Surrogate-model predictions.

We ran ML-r2SCAN on Zr4Al3Ga3Ag2 (space group P3m1) and found that its formation energy is -0.5 eV/atom.

When MgMnGeO4 (space group Pnma) is calculated with ML-r2SCAN+U, the formation energy is -2.3 eV/atom.

When Zr2Pt2CdTe (space group P-4m2) is calculated with ML-r2SCAN+rVV10, the formation energy is -1.0 eV/atom.

When Cu16SnBi3Te4Se12 (space group C2) is calculated with ML-r2SCAN, the formation energy is -0.2 eV/atom.